# Neural-network predictions for known or invented materials (not calculations)

Ca₃Bi₄S (P3m1) by ML-r²SCAN+rVV10 -> predicted band gap 0.0 eV
Hf₅Sn₂ (Cmcm) by ML-r²SCAN+rVV10 -> predicted band gap 0.0 eV
LaBi₃O₉ (P3̄1m) by ML-DFT (r2SCAN) -> predicted band gap 1.2 eV
Mg₃Cr₂Fe₂O₉ (I4̄2m) by ML-DFT (r2SCAN) -> predicted band gap 1.1 eV